{"compound": "Ag3Mg4Se12Tl3Zn2", "space_group": "I-42m, #121", "system": "nitrogen replacing selenium (NSe), in the growth environment that most promotes this defect", "method": "ML-r2SCAN+rVV10 with HSE06 band edges", "remark": "further charges may be stable", "E_form (EF at midgap) [eV]": 3.59}
{"compound": "BaCrHfO6", "space_group": "Pc, #7", "method": "ML-PBE0", "estimated energy band gap [eV]": 3.82}
{"compound": "MgIn2SnAs4", "space_group": "I-42m", "system": "Ga on As's site, in the growth that favours it most", "method": "ML-r2SCAN+rVV10 with HSE06 band edges", "remark": "further charges may be stable", "E_form (EF at midgap) [eV]": 2.23}
{"compound": "Cr2KO8Sc", "space_group": "P-3m1, #164", "method": "ML-r2SCAN", "bulk modulus [GPa]": 36.1}
{"compound": "amorphous HfSiO4 with an Ir3Cr metal gate, with 2 interfacial O atoms per nm²", "method": "ML-r2SCAN", "remark": "a learned potential made the glass", "work of separation with slabs frozen at the interface geometry [J/m²]": 1.27}
{"compound": "Si0.49C0.24N0.23H0.04 glass (2.965 g/cm3)", "method": "ML-r2SCAN+rVV10", "remark": "a learned potential made the glass", "energy of formation ΔEf [eV/atom]": -0.32}
{"compound": "amorphous Ge2Dy2O7 deposited on GaN", "method": "ML-r2SCAN with hybrid band edges", "remark": "a learned potential made the glass; this method failed a lab check; 4f levels left out", "conduction band step from GaN to Ge2Dy2O7 [eV]": 1.36}
{"compound": "In2Ni2Sn", "space_group": "P4/mbm, #127", "method": "ML-r2SCAN", "shear modulus [GPa]": 40.2}
{"compound": "NaNb0.75Ta0.25O3/SrHfO3 on PbHfO3(001)", "method": "an ML model of a dielectric-dependent hybrid + spin-orbit coupling", "remark": "this method failed a lab check", "conduction band step from NaTa0.25Nb0.75O3 to SrHfO3 [eV]": 2.66}
{"compound": "CaHf3IrO12Rh3", "space_group": "P6_322, #182", "method": "ML-HSE06", "estimated energy band gap [eV]": 2.54}
{"compound": "TiO2-Al2O3-HfO2-ZrO2 glass (15.6 mol% Al2O3, 11.6 mol% HfO2 and 8.1 mol% ZrO2, balance TiO2)", "method": "ML-r2SCAN with HSE06's shift", "remark": "a learned potential made the glass; this method failed a lab check", "estimated Eg (Tauc) [eV]": 4.16}
{"compound": "Au5GaK3MnPd3", "space_group": "P3m1, #156", "method": "ML-r2SCAN", "heat of formation [eV/atom]": -0.29}
{"compound": "CdDy2O4", "space_group": "Fd-3m, #227", "system": "(110) surface plane, from the bulk band edges", "method": "ML-r2SCAN+rVV10", "remark": "4f levels left out", "ionization energy [eV]": 5.19}
{"compound": "AsCuSeTe", "space_group": "P3m1, #156", "system": "vacant selenium site (VSe)", "method": "an ML model of the study of a defect (r2SCAN, against HSE06's band edges)", "remark": "further charges may be stable", "E_f(defect) at EF = (EV + EC)/2 for the most favorable chemical potentials [eV]": 1.34}
{"compound": "Ga8Pd2Pt", "space_group": "C2/m, #12", "system": "neutral vacant platinum site (VPt), under platinum-rich conditions", "method": "ML-r2SCAN", "formation enthalpy [eV]": 2.38}
{"compound": "MgSe0.8125S0.1875/ZnTe on GaSb(001)", "method": "ML-HSE06 + spin-orbit coupling", "remark": "this method failed a lab check", "conduction band step from MgS0.1875Se0.8125 to ZnTe [eV]": 0.28}